Machine-learning estimates, not calculations

Calculations on CuZn(110) on AlF3(11−20) (rhombohedral trifluoride type) with ML-estimated r2SCAN+rVV10 (remark: this method failed a lab check: a work of adhesion's change between two substrates) yield a work of separation of 0.27 J m⁻².
With ML-estimated r2SCAN+rVV10, we obtain for Ir(111) on La2SiO5(−101) (X1 oxyorthosilicate type) (remark: this method failed a lab check: a work of adhesion's change between two substrates) a work of separation of 1.27 J m⁻².
Calculations on P63/mmc AuSn(10-11) on Ccce AuSn4(010) with ML-estimated r2SCAN+rVV10 yield a work of separation of 1.12 J m⁻².
With ML-estimated r2SCAN+rVV10, we obtain for Pm-3m LaPd3(100) on F-43m InAs(100) (remark: this method failed a lab check: work of separation) a work of separation of 3.12 J m⁻².